Machine-learning estimates, not calculations

surrogate hybrid DFT (HSE06) gives Al on Si's site next to Ga on Si's site in diamond cubic Si (Fd-3m) a binding energy (positive if they attract) (between neutral defects) of 0.6 eV.